Rough figures, taken from calculations and perturbed at random

{"formula": "3C-SiC", "sg": "F-43m", "case": "nearest-neighbour configuration of the O_C substitutional defect and substitutional N on the C site", "xc": "approximate HSE06", "(+2/+1) level measured from the valence band maximum [eV]": 1.92}
{"formula": "HfZrO4", "sg": "Pc", "case": "complex of lanthanum on the zirconium site and silicon at a hafnium site, an ordered alloy", "xc": "approximate HSE06", "0/-1 ionization level above the VBM [eV]": 1.1}